* Sc7O2N5 (P-1), (100) surface: ML-r2SCAN specific surface energy 1.38 J m-2
* ScB2 on top of Si(111), with Ti segregated at the interface: ML-r2SCAN interface energy 0.73 J m-2
* Fm-3m LiH(100) on Fm-3m NaBr(100): ML-r2SCAN+rVV10 (remark: this method failed a lab check) interfacial work of separation 0.25 J m-2
* interface between Ce(111) and NaTaO3(120) (orthorhombic perovskite type): ML-r2SCAN+rVV10 with HSE06 band edges n-SBH -0.11 eV
* orthorhombic Ra6Bi3O(110) slab (Cmc21, #36): ML-r2SCAN+rVV10 specific surface energy 0.39 J m-2
* stack of two HfTeS monolayers: ML-r2SCAN+rVV10 (remark: this method failed a lab check) work of adhesion 0.278 J m-2
* NpTlCdI8 (P-1), at 300 K: ML-r2SCAN+rVV10 κL (isotopically pure) 0.312 W/m·K
* largely disordered Hf3Ca on an amorphous Al2O3 substrate: ML-r2SCAN (remark: a learned potential made the glass; this method failed a lab check) effective work function 3.32 eV
* tetragonal Ca2C2Po (P42/nmc, #137): ML-r2SCAN B0 54 GPa
* Na2SnSe3 (Cmc21), (100) surface: ML-r2SCAN ionisation energy 5.30 eV
* orthorhombic ThRu4As10P2 (Pmmm, #47): ML-r2SCAN isotopically pure average lattice thermal conductivity at room temperature (r2SCAN, BTE) 4.3 W/m·K
* cubic PdPtIn2(311) slab (Fm-3m, #225): ML-r2SCAN work function Φ 4.43 eV
* cubic LiY3S4(100) slab (Pm-3m, #221): ML-r2SCAN specific surface energy 0.64 J m-2
* triclinic Ba16ZrSn7Te32 (P1, #1): ML-r2SCAN electronic dielectric permittivity εel (r2SCAN meta-GGA) 7.35
* monoclinic LiHoO2 (P21/c, #14): ML-r2SCAN electronic dielectric permittivity εel (r2SCAN meta-GGA) 3.47
* KNbO3/LaLu0.75Al0.25O3 (substrate: PrScO3(001)): an ML model of a dielectric-dependent hybrid + SOC (remark: this method failed a lab check) VBO (first layer relative to the second layer) -0.27 eV